Surrogate-model predictions

We ran surrogate DFT (r2SCAN) on vacancy-assisted diffusion of substitutional copper on germanium sites in diamond-cubic Ge (charge state -1) and found that its migration barrier is 0.87 eV.
When vacancy-assisted diffusion of substitutional tellurium on oxygen sites in zircon-type ZrSiO4 (charge state +2) is calculated with surrogate DFT (r2SCAN), the migration barrier is 3.36 eV.
When migration of the carbon interstitial in zinc-blende AlAs (charge state +2) is calculated with estimated DFT (r2SCAN), the migration barrier is 0.92 eV.
When migration of the potassium interstitial in rutile SnO2 (charge state +1) is calculated with estimated DFT (r2SCAN), the migration barrier is 0.34 eV.
We ran estimated DFT (r2SCAN) on vacancy-assisted diffusion of substitutional tungsten on nickel sites in fluorite-type NiSi2 and found that its migration barrier is 3.21 eV.
When vacancy-assisted diffusion of substitutional cadmium on aluminum sites in θ-Al2O3 (charge state -4) is calculated with estimated DFT (r2SCAN), the migration barrier is 2.51 eV.
We ran ML-estimated DFT (r2SCAN) on vacancy-assisted diffusion of substitutional nickel on titanium sites in rutile TiO2 (charge state -2) and found that its migration barrier is 1.97 eV.
When Cd migration by the vacancy mechanism in GaN [P63mc] (wurtzite, on Ga's site, paired with a vacancy of Ga, charge -3) is calculated with surrogate hybrid DFT (HSE06), the migration barrier is 2.25 eV.